ML-r²SCAN gives trigonal Sm2O2Se (space group P-3m1) a static dielectric constant κ of 13.6. ML-r²SCAN gives an amorphous SiO2–HfO2 dielectric stack incorporating a layer of La–Ca–O with cation fractions of 75% La and 25% Ca (remark: a learned potential made the glass; this method failed a lab check; the HfO2 is largely crystalline) a gate threshold voltage shift of -0.736 V. ML-r²SCAN gives Cs3RuF6 (space group C2/m) (at 300 K) a phonon thermal conductivity of the isotopically pure crystal of 0.75 W/(m·K). ML-G0W0 with spin-orbit coupling gives tetragonal GaPO4 (space group I41/amd) an estimated E_gap of 7.14 eV.